Estimated by a model fitted to DFT

palladium(111) deposited on sodium chloride (001)
functional: estimated r2SCAN+rVV10
remark: this method failed a lab check: a work of adhesion's change between two substrates
interfacial work of separation: 0.59 J/m^2